These calculated values have been blurred a little, so none is exact.

Next is the Cl-F pair (Cl_O–F_i) in m-O2Zr (remark: the host may rearrange around F_i(0); F_i can rearrange into a lower defect), where approximate HSE06 puts the E_bind (neutral defects, > 0 is attractive) at 4.3 eV.
Turning to the Hf-H pair (Hf_Al–H_i) in sapphire (Al2O3), the approximate HSE06 E_bind (neutral defects, > 0 is attractive) amounts to 4.25 eV.
In the approximate HSE06 description of the Sc-vacancy pair (ScTi–VO) in tetragonal O3SrTi (remark: sensitive to the host's soft mode; the perfect host can distort, which the reference lacks), the E_bind (neutral defects, > 0 is attractive) is 3.46 eV.
According to approximate HSE06, the E_bind (neutral defects, > 0 is attractive) for the Ge-Ge pair (GeSi–GeSi) in 4H-CSi equals 0.16 eV.
